These calculated values have been blurred a little, so none is exact

We ran approximate HSE06 on a vacancy on the O site in cassiterite (SnO2) and found that its ε(+2/+1) − E_V is 2.61 eV. We ran approximate HSE06 on Si on Hf's site next to a vacancy of Hf in hafnon, HfSiO4 (remark: the host may rearrange around Si_Hf–v_Hf(+3); the host may rearrange around Si_Hf–v_Hf(+2)) and found that its transition level above valence band (+3/+2) is 0.04 eV. When a nearest-neighbor pair of a Zr atom occupying a Hf site and Mg in place of one Hf atom in polar orthorhombic HfO2 is calculated with approximate HSE06, the ε(0/-2) − E_V is 1.28 eV. When the nearest-neighbour pair of substitutional Sr on the Hf site and Ti on the Hf sublattice in HfZrO4 (Pc) (an ordered alloy) is calculated with approximate HSE06 (remark: the host may rearrange around Sr_Hf–Ti_Hf(+1); a lower state of Sr_Hf–Ti_Hf(+1) may be missing; the host may rearrange around Sr_Hf–Ti_Hf(0)), the E(+1/0) − E_VBM is 1.39 eV. When Sr on the Zr sublattice and substitutional Ga on the Zr site side by side in monoclinic ZrO2 (P21/c) is calculated with approximate HSE06 (remark: the host may rearrange around Ga_Zr–Sr_Zr(-1)), the -1/-3 level relative to the VBM is 1.71 eV. We ran approximate HSE06 on fluorine at an oxygen site next to yttrium on the germanium site in alpha-quartz GeO2 and found that its (+1/0) level measured from the valence band maximum is 1.45 eV. When a nearest-neighbor pair of F on the O site and a F_O substitution in wurtzite BeO is calculated with approximate HSE06, the ε(0/-2) − E_V is 8.62 eV. When the La_Ca-V_Ca pair in fluorite CaF2 is calculated with approximate HSE06 (remark: at or just beyond a band edge in HSE06), the ε(-1/-2) − E_V is 9.54 eV. When the tungsten vacancy beside a rhenium atom occupying a tungsten site in bulk 2H-WS2 is calculated with approximate HSE06 (remark: Re_W–v_W(-3) may not be converged), the E(-2/-3) − E_VBM is 1.18 eV. When As on the Si site next to a F_C substitution in 4H-SiC is calculated with approximate HSE06 (remark: at or just beyond a band edge in HSE06), the thermodynamic charge transition level (+3/+2) from the valence band is -0.12 eV. We ran approximate HSE06 on a complex of Al on the Y site and a H_i interstitial in bixbyite Y2O3 and found that its ε(+1/-1) referenced to the valence band edge is 3.34 eV. When a nearest-neighbor pair of a V_Sc vacancy and a missing O atom in bixbyite Sc2O3 is calculated with approximate HSE06, the thermodynamic -2/-3 level above the valence band is 5.99 eV. When Sn on Ge's site next to a vacancy of Si in SiGe, ordered as zinc blende (the real alloy is random) is calculated with approximate HSE06, the (-1/-2) level measured from the valence band maximum is 0.01 eV. When a vacancy of Ga next to interstitial F in wurtzite GaN is calculated with approximate HSE06 (remark: v_Ga–F_i can rearrange into a lower defect), the -1/-2 level, VBM-referenced is 1.69 eV. We ran approximate HSE06 on the first-neighbour pair formed by a single Si atom replacing As and a single Ga atom replacing As in zinc-blende GaAs and found that its ε(+1/0) above the valence band maximum is 0.3 eV. We ran approximate HSE06 on an Al_C substitution next to phosphorus at a carbon site in diamond and found that its transition level above valence band (+2/+1) is 0.29 eV. We ran approximate HSE06 on F occupying one S site and C substituting for S on neighbouring sites in 2H-MoS2 (P63/mmc) (remark: at or just beyond a band edge in HSE06) and found that its thermodynamic +1/0 level above the valence band is -0.5 eV. When a nearest-neighbor pair of gallium in place of one aluminum atom and a C_O substitution in α-Al2O3 is calculated with approximate HSE06, the energy of the +3/+2 transition above the valence band top is 1.99 eV. When a P atom occupying a Te site beside As on the Te site in zinc-blende CdTe is calculated with approximate HSE06 (remark: a lower state of As_Te–P_Te(+1) may be missing), the transition level above valence band (+1/-2) is 0.27 eV. We ran approximate HSE06 on Ge substituting for Si paired with an In_Si substitution in diamond cubic Si (remark: Ge_Si–In_Si(0) may not be converged) and found that its transition level above valence band (0/-1) is -0.22 eV. When a complex of the N-on-O substitution and Sn at a site normally held by In at nearest-neighbour separation in bixbyite In2O3 (Ia-3) is calculated with approximate HSE06 (remark: the host may rearrange around N_O–Sn_In(+3)), the +3/+2 charge-state transition energy above the VBM is 1.76 eV. We ran approximate HSE06 on Ge substituting for Si with substitutional Al on the Si site as its nearest neighbour in β-Si3N4 (P63/m) and found that its transition level above valence band (0/-1) is 0.12 eV. We ran approximate HSE06 on the S_O-Zr_Si complex in alpha-quartz SiO2 (remark: some electrons of S_O–Zr_Si(-2) may be the host's own) and found that its transition level above valence band (-1/-2) is 7.2 eV.